- AuZn6Ga12 (R-3): ML-r2SCAN meta-GGA predicted band-gap energy 0.00 eV
- CuAl₃₁O₄₈ (R3, no. 146): ML-r2SCAN meta-GGA predicted band-gap energy 1.46 eV